Neural-network predictions for known or invented materials.

compound; symmetry; method; CIELAB lightness
PtZn2Ga8; C2/m; ML-DFT-r2SCAN; 87
Ti2GaNi2GeIr2; Cm, monoclinic; ML-DFT-r2SCAN; 78
LiTc2InC; P4/mmm, tetragonal; ML-DFT-r2SCAN; 76
Y2CS; P63/mmc; ML-DFT-r2SCAN; 63
ZnGaNiCu; F-43m, cubic; ML-DFT-r2SCAN; 69
Mg6AgZn2; P-3m1, trigonal; ML-DFT-r2SCAN; 94
Al2Pt2In; P4/mbm; ML-DFT-r2SCAN; 84
Hf2NiPdAl2Ga2; P-4m2; ML-DFT-r2SCAN; 75
La3Cu2Tl4; C2/m, monoclinic; ML-DFT-r2SCAN; 78
Mg5AgAl4; P4/mmm, tetragonal; ML-DFT-r2SCAN; 93
FrCaGa2Sn2As2; R-3m; ML-DFT-r2SCAN; 68
Y8Au3Te4S; R-3m, rhombohedral; ML-r2SCAN+rVV10; 60
Zr4Co5Sn4; P-43m, cubic; ML-DFT-r2SCAN; 76
RhFeCoNi; Pmmm, orthorhombic; ML-DFT-r2SCAN; 84
La2Co3PdAl4; P-4m2, tetragonal; ML-DFT-r2SCAN; 79
HfTiRh; Cmcm, orthorhombic; ML-DFT-r2SCAN; 81